Machine-learning estimates, not calculations

We ran estimated HSE06 on the nearest-neighbour pair of one Sn atom in place of a host Hf atom and an extra N atom between lattice sites in baddeleyite-type HfO2 (remark: shallow levels aren't counted) and found that its energy of the -1/-3 transition above the valence band top is 3.67 eV.
When the Sn_Al-H_i pair in α-Al2O3 is calculated with surrogate HSE06 (remark: shallow levels aren't counted), the +2/0 thermodynamic level (from VBM) is 4.45 eV.